formula; symmetry; functional; m_h* [m_0]
orthorhombic LiSrF3; Pnma, orthorhombic; ML-DFT-r2SCAN; 8.0
cubic OsNbLiGe; F-43m, cubic; ML-DFT-r2SCAN; 0.49
triclinic NbPbBiO6; P1, triclinic; ML-DFT-r2SCAN; 1.69
Zn2Mn3O8; P4332; ML-r2SCAN+U; 6.7
orthorhombic Al2As2N2Br4I6; Cmce, orthorhombic; ML-r2SCAN+rVV10; 2.41
monoclinic C6H4Cl8N2P4; P2_1/c, monoclinic; ML-r2SCAN+rVV10; 6.7
triclinic Ca2NiGe3O9; P-1, triclinic; ML-DFT-r2SCAN; 8.8
tetragonal MoNbPuO6; P4_2nm, tetragonal; ML-r2SCAN+U; 7.6